According to ML-r2SCAN+rVV10 with HSE06 band edges, Rh(111) on KMgF3(110) (cubic perovskite structure) has a φBn of 3.8 eV.
At the ML-r2SCAN+rVV10 with HSE06 band edges level, the interface between Al (001) and rhombohedral trifluoride-type AlF₃ (10−10) shows a φBn of 2.1 eV.